Predictions of a model fitted to DFT for materials that may not exist (not calculations).

With ML-DD-r²SCANH with spin-orbit coupling, we obtain for Na2CaHfSe4 (P2/m) an estimated band gap of 2.05 eV.

With ML-G0W0 with spin-orbit coupling, we obtain for LiBaAs (P4/nmm) an estimated band gap of 1.30 eV.

Calculations on Cd4MgSe5 (R3m) with ML-G0W0 with spin-orbit coupling yield an estimated band gap of 2.01 eV.

Calculations on YZnIn7Te2Au (Pmmm) with ML-HSE yield an estimated band gap of 0.00 eV.

With ML-HSE, we obtain for LiAgCl2 (R-3m) an estimated band gap of 4.15 eV.

Calculations on NaLu3Ti8O19 (P-6) with ML-HSE yield an estimated band gap of 1.25 eV.

Calculations on BeSn7Al7PbAs16 (C2) with ML-HSE yield an estimated band gap of 0.00 eV.

With ML-HSE, we obtain for NbIrCu2 (F-43m) an estimated band gap of 0.00 eV.

With ML-HSE06+D3, we obtain for (SF3)(TlF4) (I23) an estimated band gap of 6.20 eV.

Calculations on CuGePSe (Pca2_1) with ML-HSE yield an estimated band gap of 0.97 eV.

With ML-HSE, we obtain for TlSrSeBr (R3m) an estimated band gap of 3.14 eV.

Calculations on As2H2BF3IN (P2_1/c) with ML-HSE yield an estimated band gap of 3.47 eV.